Machine-learning estimates, not calculations

Formula	Space group	Case	Theory	Result
4H-SiC	P63mc	interstitial C and Ti substituting for Si on neighbouring sites	surrogate HSE06	binding energy (positive if they attract) (Fermi level at the conduction band's bottom) 1.39 eV
monoclinic HfO2	P21/c	nearest-neighbour pair of one La atom in place of a host Hf atom and a single O interstitial	ML-estimated HSE06	binding energy for E_F pinned at mid-gap 0.17 eV